SnTi2 (P6/mmm, hexagonal), (20-21)-oriented surface by ML-r²SCAN+rVV10 => work function φ 4.10 eV
ThMn2 (P63/mmc, hexagonal), (0001)-oriented surface by ML-r²SCAN => work function φ 2.99 eV
Ba3Y3Ga8 (Immm, orthorhombic), (001)-oriented surface by ML-r²SCAN => work function φ 2.15 eV
CaAu2In2 (Pnma, orthorhombic), (201)-oriented surface by ML-r²SCAN => work function φ 3.75 eV
Dy3Os (Pnma, orthorhombic), (120)-oriented surface by ML-r²SCAN => work function φ 3.01 eV
Sr2Al10Ga3Ag3 (Cmcm, orthorhombic), (010)-oriented surface by ML-r²SCAN => work function φ 3.93 eV
Ag4Se2F (Cmcm), (010) surface by ML-r²SCAN => work function φ 5.59 eV
zinc thiogallate (R3m, rhombohedral), (01-18)-oriented surface by ML-DFT-LDA => work function φ 5.41 eV
Sn3Ge2 (P-3m1, trigonal), (01-12)-oriented surface by ML-r²SCAN => work function φ 4.41 eV
TmAl (Pm-3m, cubic), (110)-oriented surface by ML-r²SCAN => work function φ 3.66 eV
La5Co2Al3 (Cmcm), (001) surface by ML-r²SCAN => work function φ 2.80 eV
Ba3Sr2Li4NiN8 (P-62m, hexagonal), (11-20)-oriented surface by ML-r²SCAN => work function φ 1.98 eV
Mg2RuPtHg2 (P42/nnm, tetragonal), (100)-oriented surface by ML-r²SCAN => work function φ 4.05 eV
Mo4Si (I4/mmm, tetragonal), (103)-oriented surface by ML-r²SCAN => work function φ 4.30 eV
LaAu2Ga3 (C2/m), (100) surface by ML-r²SCAN => work function φ 3.92 eV
barium digermanide (P-3m1, trigonal), (10-10)-oriented surface by ML-r²SCAN+rVV10 => work function φ 2.60 eV
Hg3Rh2Te (Cmcm, orthorhombic), (010)-oriented surface by ML-r²SCAN => work function φ 4.14 eV
Ca2Ni2Sn (P4/mbm), (110) surface by ML-r²SCAN => work function φ 3.06 eV
perovskite Ti3AlC, (211)-oriented surface by ML-r²SCAN+rVV10 => work function φ 3.62 eV
ZrNbMn4 (P63mc, hexagonal), (21-30)-oriented surface by ML-GGA-PBEsol => work function φ 4.05 eV
ZrCd2 (I4/mmm, tetragonal), (100)-oriented surface by ML-GGA-PBEsol => work function φ 3.82 eV
HfNb4Mn5 (P4/mmm, tetragonal), (001)-oriented surface by ML-r²SCAN => work function φ 3.50 eV
ZrGa2 (Pmmn, orthorhombic), (112)-oriented surface by ML-r²SCAN => work function φ 4.24 eV
Au11Ge3S2 (I4/mmm, tetragonal), (105)-oriented surface by ML-r²SCAN+rVV10 => work function φ 5.02 eV